Estimated by a model fitted to DFT

Formula & Space group & System & Method & Remark & +3/+2 level, VBM-referenced [eV] \\
\hline
α-Al2O3 & R-3c & single Se atom replacing O next to the Zn_Al substitutional defect & ML-HSE06 & shallow levels aren't counted & 0.75 \\